Neural-network predictions for materials that may not exist (not calculations).

Calculations on BeIn2Te4 (space group I-4) with ML-r²SCAN yield an electronic contribution to the dielectric constant from r2SCAN of 8.6.